compound, symmetry, functional, result
Ti3CoIr2, P4/mmm, ML-r2SCAN, plasma frequency 4.0 eV
Rb4Tl2TeS2, P-1, ML-HSE06, predicted band gap 1.9 eV